Estimates, from a fitted model

In HN2NiO8, ML-estimated highest optical phonon frequency is 75.0 THz.
In Cs3Er2Cl9, ML-estimated highest optical phonon frequency is 8.57 THz.